compound & space group & system & method & remark & ionization potential [eV] \\
\hline
(10-10)-oriented hexagonal Ag3BSe3 surface & P63/m, no. 176 & - & ML-r²SCAN & - & 5.40 \\
(010)-oriented orthorhombic RbSiZn surface & C2221, no. 20 & - & ML-r²SCAN & - & 1.80 \\
(10-11)-oriented trigonal Ge2O6Se surface & P-31m, no. 162 & - & ML-r2SCAN+rVV10 & - & 7.13 \\
NdClF2 & P21/m & (001) surface & ML-r2SCAN+rVV10 & 4f levels left out & 8.53 \\